formula; method; areal energy density of the interface [J m-2]
ZrB2 on O-terminated diamond(111); ML-r2SCAN; -5.06
LaRh2/Si(001) metal-semiconductor junction; ML-r2SCAN; -0.88
Cr on Ge(001); ML-r2SCAN; 1.49
Ti5Ge3/GaP(110) metal-semiconductor junction; ML-r2SCAN; 0.25
HfNi2Si2/β-Ga2O3(100) metal-semiconductor junction; ML-r2SCAN; -0.63
LaB6 on β-Ga2O3(010); ML-r2SCAN; 0.51
LaPd3/AlGaN2(000-1) metal-semiconductor junction; ML-r2SCAN; 1.56
Ti2N/CdTe(001) metal-semiconductor junction; ML-r2SCAN; 0.85
PdSb2/CdS(000-1) metal-semiconductor junction; ML-r2SCAN; 0.82
TiNi/CdS(0001) metal-semiconductor junction; ML-r2SCAN; -0.79
CoSi2/GaN(0001) metal-semiconductor junction; ML-r2SCAN; 1.38
TiC/Si(110) metal-semiconductor junction, with Ti segregated at the interface; ML-r2SCAN; 0.32
YH2 on ZnO(000-1); ML-r2SCAN; -4.97
PtGe2/InGaAs2(001) metal-semiconductor junction; ML-r2SCAN; 0.69
LaH2/AlP(110) metal-semiconductor junction; ML-r2SCAN; -0.24
ScPd2Ga/c-BN(001) metal-semiconductor junction; ML-r2SCAN; 3.44
TaSi2/Ga2AsP(001) metal-semiconductor junction; ML-r2SCAN; 1.55
NiB/Si(001) metal-semiconductor junction, with H segregated at the interface; ML-r2SCAN; 0.62
YB2 on Si(110), with segregated S; ML-r2SCAN; 0.33
TaPd3/CdS(000-1) metal-semiconductor junction; ML-r2SCAN; 0.75
VPt/Si(110) metal-semiconductor junction, with Sr segregated at the interface; ML-r2SCAN; 0.06
PtCoO2/AlAs(110) metal-semiconductor junction; ML-r2SCAN; -3.37
La5Si3/diamond(110) metal-semiconductor junction; ML-r2SCAN; 3.58
YCu5 on InAs(110); ML-r2SCAN; 0.15